# Properties predicted by machine learning for possibly hypothetical materials (not simulated directly)

K5V2S6 (C2/c), (010) surface; ML-r2SCAN+rVV10; ionization potential (IP): 2.53 eV
AlCGaO (0001) (R3̄m); ML-r2SCAN; ionization potential (IP): 4.53 eV